Estimated by a model fitted to DFT

beta-gallia (No. 12), complex formed by Al substituting for Ga and a vanadium interstitial by ML-hybrid DFT (HSE06) → pairing energy (positive if bound) for neutral defects 0.02 eV
La2O3 (P-3m1), Co atom at an interstitial site [+3], hexagonal by estimated r2SCAN → migration barrier 1.5 eV